Surrogate-model predictions for possibly hypothetical materials

ML-HSE06 gives Ba6Ca7H26 (C2/m) a predicted band gap of 3.32 eV.

ML-HSE06 predicts that C8H12N2O5 (P-1) has a predicted band gap of 4.47 eV.

ML-HSE06 predicts that Sr3LuRhO6 (R-3c) has a predicted band gap of 4.15 eV.

ML-HSE06+D3 gives Hf2GaTeCl5 (Pmm2) a predicted band gap of 1.33 eV.

ML-HSE06 gives Sb(SeO3)F (P21/m) a predicted band gap of 4.70 eV.

ML-HSE06 gives CaLaSi3Ge3C6 (Pm-3n) a predicted band gap of 0.00 eV.

ML-HSE06 predicts that AlInI2Cl2 (C2/c) has a predicted band gap of 3.95 eV.

ML-HSE06 gives Ca2LaGe6Rh9 (C2/m) a predicted band gap of 0.00 eV.

ML-HSE06 predicts that KLa(NH2)4 (P2_1/m) has a predicted band gap of 3.99 eV.

ML-HSEsol gives La2Zn8NiO12 (P-1) a predicted band gap of 2.88 eV.

ML-HSE06 predicts that Sr3Nb2O8 (R-3m) has a predicted band gap of 5.89 eV.

ML-HSE06 predicts that TlTiTaO5 (Pnma) has a predicted band gap of 3.90 eV.

ML-HSE06 predicts that LiTh2N3 (Immm) has a predicted band gap of 1.11 eV.

ML-HSE06 predicts that Fe4NiAu3 (C2/m) has a predicted band gap of 0.00 eV.

ML-HSE06 predicts that Sr2SiS4 (Ama2) has a predicted band gap of 4.25 eV.

ML-HSE06 gives MnTiVS4 (Cm) a predicted band gap of 0.77 eV.

ML-HSE06 predicts that CrZrOSe2 (C2/m) has a predicted band gap of 0.00 eV.

ML-HSE06 gives BaBiNiF7 (P4mm) a predicted band gap of 5.75 eV.

ML-HSE06 predicts that RaAc2Mn2O7 (I4/mmm) has a predicted band gap of 0.00 eV.

ML-HSE06 predicts that La2YBaTe5Cl (Pcca) has a predicted band gap of 1.21 eV.

ML-HSE06 predicts that La5TlSe5 (C2/m) has a predicted band gap of 0.00 eV.

ML-HSE06 gives BaSrGeO4 (P2_1/m) a predicted band gap of 5.56 eV.

ML-HSE06 gives Pd6RhAl (Fmmm) a predicted band gap of 0.00 eV.

ML-HSE06 predicts that CsTbZnSe3 (Cmcm) (remark: 4f levels left out) has a predicted band gap of 3.06 eV.